Surrogate-model predictions

Au(001) on CaWO4(112) (scheelite structure); ML-estimated r2SCAN+rVV10 (remark: this method failed a lab check: a work of adhesion's change between two substrates); ideal work of separation: 0.6 J m-2
film of bcc chromium(100) on rhombohedral sodium yttrium sulfide (0001); ML-estimated r2SCAN+rVV10 (remark: this method failed a lab check: work of separation); ideal work of separation: 0.4 J m-2
film of D8m pentatungsten trisilicide (110) on hexagonal LaZn5(11-21); ML-estimated r2SCAN+rVV10; ideal work of separation: 3.1 J m-2
Pnma NiGe(001) on I4/mcm BaTe2(112); ML-estimated r2SCAN+rVV10 (remark: this method failed a lab check: work of separation); ideal work of separation: 1 J m-2
P-3m1 Ni2In3(01-11) on Pm-3m YZn(111); ML-estimated r2SCAN+rVV10; ideal work of separation: 2.4 J m-2
film of tetragonal diplatinum silicide (101) on tetragonal CuAu(001); ML-estimated r2SCAN+rVV10; ideal work of separation: 3.2 J m-2
film of cubic lanthanum dihydride (110) on chalcopyrite CaGeN2(001); ML-estimated r2SCAN+rVV10 (remark: this method failed a lab check: work of separation); ideal work of separation: 2.4 J m-2
film of tetragonal ditungsten boride (101) on hexagonal Nb2AlC(0001); ML-estimated r2SCAN+rVV10; ideal work of separation: 5.7 J m-2